Q: What does ML-PBEsol give for Ga6Ge5 [R-3c]?
A: The bulk modulus is 65 GPa.

Q: What does ML-r²SCAN+rVV10 give for HoBiSe3 [Pnma]?
A: The bulk modulus is 46.4 GPa.

Q: What does ML-PBEsol give for Ca2Hf3Mg2Sc3N10 [I4/mmm]?
A: The bulk modulus is 184 GPa.

Q: What does ML-r2SCAN give for TiTa6Mo [Amm2]?
A: The bulk modulus is 196 GPa.

Q: What does ML-r2SCAN give for In4Co2GeSi [P-4m2]?
A: The bulk modulus is 87 GPa.

Task: estimate the ML-PBEsol result for Al3Y2 [R-3].
Answer: bulk modulus 70 GPa

Task: estimate the ML-PBEsol result for Eu2ONb [R-3m].
Answer: bulk modulus 70 GPa

Q: What does ML-r2SCAN give for SbPd2Pt [Pm-3n]?
A: The bulk modulus is 171 GPa.